Approximate values from a learned model for possibly hypothetical materials (not calculations)

ML-r2SCAN+rVV10 with HSE06 band edges predicts that single-layer SnO contacted by Ir(110) (remark: this method failed a lab check) has an electron barrier of 2.10 eV.